Task: estimate the ML-r2SCAN meta-GGA result for TaV<sub>2</sub>/InGaP<sub>2</sub>(110).
Answer: interface energy -0.19 J/m²